These calculated values have been blurred a little, so none is exact.

Applied to a-ZrO2 covered by largely disordered Cd3Lu, with 4.5 interfacial O atoms per nm² (remark: a learned potential made the glass), approximate r2SCAN gives the unrelaxed work of separation as 4.57 J/m².
The table lists the approximate r2SCAN+rVV10 unrelaxed work of separation for a Pt(110) contact to ML ZrNCl as about 0.32 J/m².
Next is a NbSe2 contact to ML WSSe (S side down), where approximate r2SCAN+rVV10 puts the unrelaxed work of separation at 0.04 J/m².
Approximate r2SCAN predicts the unrelaxed work of separation for Nb3Hf on amorphous ZrO2 (remark: a learned potential made the glass) to be 3.60 J/m².
We consider a Pt(100) contact to ML ZrS2 (remark: the sheet didn't stay whole), for which the approximate r2SCAN+rVV10 unrelaxed work of separation is about 2.1 J/m².
The value we adopt for the approximate r2SCAN+rVV10 unrelaxed work of separation of an In(101) contact to ML BiOBr is about 0.01 J/m².
Entry for a-Al2O3 covered by largely disordered Cu3Ba, with 4.5 interfacial O atoms per nm² (remark: a learned potential made the glass): approximate r2SCAN unrelaxed work of separation = about 2.57 J/m².
For a-Al2O3 covered by crystalline Lu, with 2 interfacial O atoms per nm² (remark: a learned potential made the glass), the unrelaxed work of separation expected from approximate r2SCAN is about 4.79 J/m².
Going by approximate r2SCAN, the unrelaxed work of separation for a-Al2O3 covered by SbSr (remark: a learned potential made the glass) should be about 1.67 J/m².
According to approximate r2SCAN, the unrelaxed work of separation for a-HfO2 covered by crystalline Mo3HfN4, with 7 interfacial O atoms per nm² (remark: a learned potential made the glass) equals about 4.14 J/m².
Our approximate r2SCAN+rVV10 estimate of the unrelaxed work of separation for monolayer WS2 on Td-WTe2 is 0.09 J/m².
Note that the approximate r2SCAN+rVV10 unrelaxed work of separation for a NiSi2(110) contact to ML MoS2 is about 0.75 J/m².
For BiSi on amorphous HfO2 (remark: a learned potential made the glass), the unrelaxed work of separation at the approximate r2SCAN level of theory is about 0.6 J/m².
This section concerns a-SiO2 covered by Ni3W (remark: a learned potential made the glass), whose unrelaxed work of separation in approximate r2SCAN is 0.3 J/m².
This section concerns a-ZrO2 covered by CoTl (remark: a learned potential made the glass), whose unrelaxed work of separation in approximate r2SCAN is 0.8 J/m².
